Within ML-HSE06, MgCrO3 (Pnma, No. 62) is found to have an estimated band gap of 1.59 eV.
Sr3PdSn3 (C2/m, No. 12) was studied in ML-r²SCAN, where its energy of formation equals -0.78 eV/atom.
Within ML-r²SCAN with HSE06 band edges, HfRh on top of AlN(10-10) (remark: this method failed a lab check) is found to have an electron barrier of 2.60 eV.
Within ML-HSE06 with spin-orbit coupling where it matters, averaged at 300 K, over all directions, KNa(SH)2 (P-4, No. 81) (carriers: both) is found to have a mean hole mass in HSE06 of 2.15 mₑ.
V_Ag migration in Zr2Ta2MnAg2CO14 (P-1, No. 2) (ion charge: 2, path: the easiest) was studied in ML-r²SCAN+U on a learned potential's paths, where its migration barrier equals 1.48 eV.
Within ML-r²SCAN, ScTa6Ti3AuN11 (Cm) is found to have a shear modulus of 149 GPa.
Lu2SnS5 (Pbam, No. 55) was studied in ML-HSE06, where its estimated band gap equals 0.98 eV.
hexagonal ScAl3C3(0001) covered by rhombohedral CaSnF6(01-12) was studied in ML-r²SCAN+rVV10 with HSE06 band edges, where its valence offset (film less substrate) equals -7.05 eV.